Estimated by a model fitted to DFT

wurtzite ZnO (P63mc), Ge_Zn-Li_i complex by ML-HSE06 → binding energy for E_F pinned at mid-gap -0.97 eV
monoclinic HfO2, nearest-neighbour configuration of Ta substituting for Hf and one P atom in place of a host O atom by ML-estimated HSE06 → binding energy (positive if they attract) (P_O(-1) + Ta_Hf(0) → P_O–Ta_Hf(-1)) 0.45 eV
cubic Y2O3, nearest-neighbor pair of a vacancy on the oxygen site and substitutional tellurium on the oxygen sublattice by estimated HSE06 → charge-neutral pair binding energy 0.79 eV
C (Fd-3m), interstitial Cl next to interstitial Na by ML-HSE06 → binding energy (positive if they attract) (between neutral defects) 3.03 eV
4H-SiC (P63mc), I on the Si sublattice and the O_i defect on neighbouring sites by ML-predicted HSE06 → pair binding energy for a Fermi level at the conduction band's bottom 0.79 eV
monoclinic ZrO2 (P21/c), substitutional C on the Zr sublattice next to Cl substituting for O by ML-estimated HSE06 → binding energy (positive if they attract) (C_Zr(0) + Cl_O(+1) → C_Zr–Cl_O(+1)) 1.98 eV
wurtzite GaN, N vacancy beside S at a N site by ML-estimated HSE06 → complex binding energy, S_N(+1) + v_N(+1) → S_N–v_N(+2) -0.25 eV
wurtzite AlN (P63mc), B on Al's site next to interstitial O by ML-HSE06 → binding energy for B_Al(+1) + O_i(0) → B_Al–O_i(+1) 1.22 eV
hexagonal La2O3 (P-3m1), Mg_La substitution beside Cd substituting for La by ML-predicted HSE06 → binding energy of the pair in charge state 0 0.66 eV
zinc-blende GaAs (F-43m), P_As-Cr_i complex by ML-predicted HSE06 → binding energy for P_As(0) + Cr_i(0) → P_As–Cr_i(0) 0.2 eV
ZnTe (F-43m), nearest-neighbor pair of a V_Zn vacancy and Cd in place of one Zn atom by estimated HSE06 → binding energy of the complex formed via Cd_Zn(0) + v_Zn(-1) → Cd_Zn–v_Zn(-1) 0.17 eV
HfZrO4 (Pc), 1NN complex of Sb occupying one Zr site with a vacancy on the Zr sublattice, an ordered alloy by surrogate HSE06 → E_B (neutral) 3.17 eV
bulk 2H-MoS2, Nb_Mo-V_Mo pair by ML-estimated HSE06 → fixed-charge binding energy for Nb_Mo(-1) + v_Mo(0) + h⁺ → Nb_Mo–v_Mo(0) 0.34 eV
zinc-blende GaP, Cd at a site normally held by Ga as a nearest neighbour of one Cl atom in place of a host P atom by estimated HSE06 → binding energy (positive if they attract) (Fermi level at mid-gap) 1.2 eV
zinc-blende AlAs, single Ti atom replacing Al paired with the Sr_Al substitutional defect at nearest-neighbour distance by surrogate HSE06 → fixed-charge binding energy for Sr_Al(-1) + Ti_Al(+1) → Sr_Al–Ti_Al(0) 0.56 eV
zinc-blende GaSb, Ga_Sb substitution paired with La at a Ga site by estimated HSE06 → neutral-state association energy 0.56 eV
bixbyite In2O3 (Ia-3), extra K atom between lattice sites directly beside a vacant In site by ML-HSE06 → binding energy associated with v_In(-3) + K_i(+1) → v_In–K_i(-2) 2.41 eV
InGaZnO4 (P2/m), nearest-neighbor pair of a V_In vacancy and B on the Zn site, an ordered alloy by ML-predicted HSE06 → pair binding energy at total charge +1 0.49 eV
β-Ga2O3, Ta at a site normally held by Ga and one Hf atom in place of a host Ga atom side by side by ML-estimated HSE06 → defect-pair binding energy for Hf_Ga(+1) + Ta_Ga(+1) → Hf_Ga–Ta_Ga(+2) -0.27 eV
zinc-blende InP, nearest-neighbor pair of As on the In site and As substituting for In by surrogate HSE06 → complex binding energy, As_In(0) + As_In(0) → As_In–As_In(0) 0.36 eV
SiGe, ordered as zinc blende (the real alloy is random), first-neighbour pair formed by C at a site normally held by Si and the Sn-on-Si substitution by ML-HSE06 → fixed-charge binding energy (q = 0) 0.15 eV
β-Si3N4, N_i interstitial beside phosphorus on the silicon site by ML-estimated HSE06 → reaction energy gain for P_Si(+1) + N_i(+1) → P_Si–N_i(+2) -0.73 eV
diamond cubic Si, single O atom replacing Si next to N occupying one Si site by estimated HSE06 → pair binding energy for a Fermi level at mid-gap 3 eV
CuAu-I ordered InGaAs2 (P-4m2), F occupying one As site and Ge occupying one In site side by side, an ordered alloy by surrogate HSE06 → reaction energy gain for F_As(0) + Ge_In(+1) + 2 e⁻ → F_As–Ge_In(-1) 0.6 eV
α-quartz SiO2, V_Si-K_i pair by surrogate HSE06 → binding energy for v_Si(-3) + K_i(+1) → v_Si–K_i(-2) 5.12 eV
diamond-cubic Ge (Fd-3m), first-neighbour pair formed by the Ni interstitial and one In atom in place of a host Ge atom by ML-predicted HSE06 → binding energy for E_F pinned at mid-gap 0.08 eV
h-BN, extra Cu atom between lattice sites as a nearest neighbour of Al occupying one B site by surrogate HSE06 → binding energy for all-neutral constituents 1.67 eV